crystal	space group	system	theory	remark	result
RbLiMoO4	#9	Mg_{Li}, growth conditions giving the lowest defect formation energy	ML-r2SCAN with HSE06 band edges	further charges may be stable	formation energy for EF in the middle of the band gap -0.37 eV
Ca5CdO6	#12	Ni_{Cd}, growth conditions giving the lowest defect formation energy	ML-r2SCAN with HSE06 band edges	further charges may be stable	formation energy for EF in the middle of the band gap 0.27 eV
CdS2	#166	v_{S}, growth conditions giving the lowest defect formation energy	ML-r2SCAN+rVV10 with HSE06 band edges	further charges may be stable	formation energy for EF in the middle of the band gap 0.74 eV
Cd3ZnTe4	I-42m	Ga on Te's site	an ML model of the study of a defect (r2SCAN+rVV10, against HSE06's band edges)	further charges may be stable	formation energy of the defect with the Fermi level at mid-gap, under growth conditions that favour it 2.33 eV
ordered BeTe0.25Se0.75	#160	F_{i}	an ML model of the study of a defect (r2SCAN+rVV10, against HSE06's band edges)	further charges may be stable	formation energy of the defect with the Fermi level at mid-gap, under growth conditions that favour it 1.74 eV
In7AsP6	#119	O_{P}, growth conditions giving the lowest defect formation energy	ML-r2SCAN with HSE06 band edges	further charges may be stable	formation energy for EF in the middle of the band gap 1.47 eV
Bi4As2Se3	#164	H_{i}	an ML model of the study of a defect (r2SCAN+rVV10, against HSE06's band edges)	further charges may be stable	formation energy of the defect with the Fermi level at mid-gap, under growth conditions that favour it 0.91 eV
K6Cd9SnGe7F56	#142	Cl_{K}, growth conditions giving the lowest defect formation energy	ML-r2SCAN with HSE06 band edges	further charges may be stable	formation energy for EF in the middle of the band gap 1.63 eV
Rb2ZrS3	P21/m	Rb on S's site, in the growth that favours it most	ML-r2SCAN+rVV10 with HSE06 band edges	further charges may be stable	formation energy for EF in the middle of the band gap 1.44 eV
MoN2	#187	S_{N}	an ML model of the study of a defect (r2SCAN, against HSE06's band edges)	further charges may be stable	formation energy of the defect with the Fermi level at mid-gap, under growth conditions that favour it 3.49 eV
GaAl4Sb5	Imm2	Mg on Al's site, in the growth that favours it most	ML-r2SCAN+rVV10 with HSE06 band edges	further charges may be stable	formation energy for EF in the middle of the band gap 0.15 eV
InSbO4	#14	N_{O}, growth conditions giving the lowest defect formation energy	ML-r2SCAN with HSE06 band edges	further charges may be stable	formation energy for EF in the middle of the band gap 3.24 eV
CuAlO2	#166	H_{i}, growth conditions giving the lowest defect formation energy	ML-r2SCAN with HSE06 band edges	further charges may be stable	formation energy for EF in the middle of the band gap 1.84 eV
Zn2FeSi6As3P5	#12	Al_{Zn}, growth conditions giving the lowest defect formation energy	ML-r2SCAN with HSE06 band edges	further charges may be stable	formation energy for EF in the middle of the band gap 0.46 eV
ordered Mg0.8Zn0.2O	#12	Li_{Mg}, growth conditions giving the lowest defect formation energy	ML-r2SCAN with HSE06 band edges	further charges may be stable	formation energy for EF in the middle of the band gap -0.59 eV
Si	#227	Fe_{i}, growth conditions giving the lowest defect formation energy	ML-r2SCAN with HSE06 band edges	further charges may be stable	formation energy for EF in the middle of the band gap 2.51 eV
SiC	#156	v_{C}, growth conditions giving the lowest defect formation energy	ML-r2SCAN with HSE06 band edges	further charges may be stable	formation energy for EF in the middle of the band gap 3.44 eV
defect-spinel Al2S3	-	P_{S}, growth conditions giving the lowest defect formation energy	ML-r2SCAN with HSE06 band edges	further charges may be stable	formation energy for EF in the middle of the band gap 1.06 eV
Cs3TlGeS4	#137	v_{S}, growth conditions giving the lowest defect formation energy	ML-r2SCAN with HSE06 band edges	further charges may be stable	formation energy for EF in the middle of the band gap 0.85 eV
ZnP4	#92	O_{P}, growth conditions giving the lowest defect formation energy	ML-r2SCAN with HSE06 band edges	further charges may be stable	formation energy for EF in the middle of the band gap 1.82 eV
Li6Tm(BO3)3	#14	Tm_{Li}, growth conditions giving the lowest defect formation energy	ML-r2SCAN with HSE06 band edges	further charges may be stable	formation energy for EF in the middle of the band gap 1.10 eV
ordered Ga0.5Al0.5Sb	#160	W_{Sb}, growth conditions giving the lowest defect formation energy	ML-r2SCAN+rVV10 with HSE06 band edges	further charges may be stable	formation energy for EF in the middle of the band gap 3.12 eV
Gd3TaO7	Cmcm	Mg on Ta's site, in the growth that favours it most	ML-r2SCAN with HSE06 band edges	further charges may be stable	formation energy for EF in the middle of the band gap -0.29 eV
Rb3NaAg2Sb2	#6	Li_{i}	an ML model of the study of a defect (r2SCAN, against HSE06's band edges)	further charges may be stable	formation energy of the defect with the Fermi level at mid-gap, under growth conditions that favour it 0.79 eV
PbSnP4N8	#160	C_{P}	an ML model of the study of a defect (r2SCAN+rVV10, against HSE06's band edges, with one trapped carrier's self-interaction removed)	further charges may be stable	formation energy of the defect with the Fermi level at mid-gap, under growth conditions that favour it 2.47 eV
CdCa2S3	#9	F_{i}	an ML model of the study of a defect (r2SCAN, against HSE06's band edges, with one trapped carrier's self-interaction removed)	further charges may be stable	formation energy of the defect with the Fermi level at mid-gap, under growth conditions that favour it 0.74 eV
Li4CoFeS4	#6	v_{Fe}, growth conditions giving the lowest defect formation energy	ML-r2SCAN+rVV10 with HSE06 band edges	further charges may be stable	formation energy for EF in the middle of the band gap 1.03 eV
SrLaSbTe	#160	Eu_{La}, growth conditions giving the lowest defect formation energy	ML-r2SCAN+rVV10 with HSE06 band edges	further charges may be stable	formation energy for EF in the middle of the band gap 0.42 eV
W18CS35	#156	v_{S}, growth conditions giving the lowest defect formation energy	ML-r2SCAN+rVV10 with HSE06 band edges	further charges may be stable	formation energy for EF in the middle of the band gap 1.99 eV
MgZnO2	I-42d	O vacancy, in the growth that favours it most	ML-r2SCAN+rVV10 with HSE06 band edges	further charges may be stable	formation energy for EF in the middle of the band gap 1.38 eV
SrSnO3	#62	Cl_{O}, growth conditions giving the lowest defect formation energy	ML-r2SCAN with HSE06 band edges	further charges may be stable	formation energy for EF in the middle of the band gap 1.49 eV
Y2AlThN4H	I4/mcm	O on H's site	an ML model of the study of a defect (r2SCAN, against HSE06's band edges)	further charges may be stable	formation energy of the defect with the Fermi level at mid-gap, under growth conditions that favour it 0.42 eV